Predictions of a model fitted to DFT for known or invented materials.

hexagonal MoS2(0001) with an orthorhombic Cu2GeTe3(121) overlayer
functional: ML-r2SCAN+rVV10 with HSE06 band edges
remark: this method failed a lab check
electron barrier: 0.53 eV

ZrSi3 on a HfO2 substrate
functional: ML-r²SCAN
remark: a learned potential made the glass
unrelaxed work of separation: 1.70 J/m²